NbRu₂Pt (space group P4/mmm, #123) by ML-r²SCAN → daylight through a 10 nm film 7.7 %
Sc₆Mn₃N₄ (space group R-3m, #166) by ML-r²SCAN → wavelength (dip in reflectance) 481 nm
ZnGeF₆ (space group R-3, #148), at 300 K by ML-r2SCAN+U → lattice thermal diffusivity 1.9 mm²/s
K6Co2O7 (space group P21/c) by ML-r2SCAN+U → gap slope with pressure -14 meV/GPa
Sr₇W₃O₂ (space group I4/mmm, #139) by ML-r2SCAN+rVV10 → elastic constant (C12) 27 GPa
MgHf₅Se₆ (space group Pma2, #28) by ML-r²SCAN → colour CIELAB (L*) 72
Ba₃CdON₂ (space group P4/mmm, #123) by ML-r²SCAN → hole density of states mass 1.8 m_e
fcc cobalt(100)/tetragonal hafnium oxide (101) by ML-r2SCAN+rVV10 → shortest distance across 2.0 Å